These calculated values have been blurred a little, so none is exact

GaN, diffusing Cl interstitials in charge state +1, wurtzite / approximate HSE06 / long-range migration barrier (in all three dimensions) 0.85 eV
polar orthorhombic HfO2, F on O's site next to Sc on Hf's site / approximate HSE06 / CBM-referenced depth of ε(0/-2) 0.38 eV